Properties predicted by machine learning for materials that may not exist:

ML-r2SCAN+rVV10 gives Al1 La4 Te3 in P2/c a bulk modulus of 54 GPa.
ML-HSE06 hybrid DFT predicts that the Mg2 Mn1 Nb2 O8(10-1) surface in C2/c (from the bulk band edges) has an ionization energy of 6.59 eV.
ML-r2SCAN meta-GGA predicts that amorphous La54Zr40Nb6 oxide (remark: a learned potential made the glass) has a static dielectric constant of 24.9.
ML-HSE06 hybrid DFT gives the C3 Ca3 Cl2(010) surface in Cmcm (from the bulk band edges) an ionization energy of 4.90 eV.